{"compound": "C₁₂H₈Na₃N₃S₇", "space_group": "P1̄, no. 2", "method": "ML-r2SCAN+rVV10", "m_h [mₑ]": 7}
{"compound": "Cs₅KTi₂O₇", "space_group": "P2₁, no. 4", "method": "ML-r2SCAN", "m_h [mₑ]": 17}